Machine-learning estimates for possibly hypothetical materials.

At the ML-DD-r²SCANH with spin-orbit coupling level, monoclinic Be<sub>2</sub>PbTiO<sub>6</sub> [P2<sub>1</sub>/c] shows a predicted energy gap of 3.52 eV.
According to ML-GW (G₀W₀@r²SCAN), monoclinic Ag<sub>2</sub>MoO<sub>3</sub> [P2<sub>1</sub>/c] has a predicted energy gap of 0.66 eV.
According to ML-HSE06, trigonal Ba<sub>2</sub>Ac<sub>2</sub>MgTi<sub>3</sub>O<sub>12</sub> [P-3] has a predicted energy gap of 4.06 eV.
According to ML-HSE06, As2TeP [R-3m] has a predicted energy gap of 0.00 eV.
According to ML-HSE06, monoclinic NaGa<sub>3</sub>O<sub>5</sub> [Pc] has a predicted energy gap of 4.11 eV.
At the ML-HSE06 level, Yb2SnPtO6 [Immm] shows a predicted energy gap of 1.74 eV.
According to ML-HSE06, Ra24NiZr5O36 [P-3] has a predicted energy gap of 2.66 eV.
According to ML-HSE06, tetragonal TlAuBr<sub>4</sub> [I-42m] has a predicted energy gap of 1.85 eV.
According to ML-DD-RSH-CAM with spin-orbit coupling, trigonal SrTiTeO<sub>6</sub> [P312] has a predicted energy gap of 6.03 eV.
At the ML-HSE06 level, Te12H8Cl2N4Sn [Fdd2] shows a predicted energy gap of 1.09 eV.
At the ML-HSE06 level, trigonal Ac<sub>2</sub>GeF<sub>2</sub> [P-3m1] shows a predicted energy gap of 0.94 eV.
At the ML-HSE06 level, Co4Ni5Ir4Pt5 [P63] shows a predicted energy gap of 0.00 eV.